Estimates, from a fitted model

For each compound: ML-estimated heat of formation [eV per atom]; ML-estimated Debye temperature [kelvin]; ML-estimated volume modulus [GPa]; ML-estimated thermal conductivity [W/(m K)]
FeCrO2 -1.81, 486, 156, 6.5
Na3Ag 0.01, 175, 15.8, 83
FeBi 0.14, 202, 58, 7.4
Cs3GdI6 -1.73, 99.6, 10.8, 0.54
Ce3Al5 -0.51, 303, 69, 10.0
Ca3Ag3GeCl3O13 -1.25, 288, 54, 0.89
Se2In (I4/mmm) -0.47, 182, 32.5, 1.49
NaSb5S13 -0.33, 214, 24.3, 1.10
CaCe2 -0.04, 152, 19.7, 11.6
RbCdHg3Cl6 -1.14, 132, 20.3, 0.339
GdCu3 -0.17, 236, 83, 25.9
Zn2O -0.97, 291, 79, 8.3
NdDy3As4O16 -2.68, 423, 134, 5.8
Hg0.52Ba0.48O -1.80, 163, 49.6, 3.06
Zr14Mo51 -0.07, 376, 213, 68
EuBi2 -0.75, 140, 42.9, 8.5